Estimates for ideal, clean interfaces

TiH2(112)/K2O(110) stack by ML-r²SCAN+rVV10 (remark: this method failed a lab check: work of separation) -> work of interfacial separation 2.06 J/m²
NdPdBi(100)/SiO2(001) (I-42d) stack by ML-r²SCAN+rVV10 -> work of interfacial separation 1.95 J/m²
LaGa2(10-12)/Ag(100) stack by ML-r²SCAN+rVV10 -> work of interfacial separation 1.77 J/m²
Ba2ZnN2(110)/AlInAs2(100) [zincblende (110)] stack by ML-r²SCAN+rVV10 -> work of interfacial separation 1.29 J/m²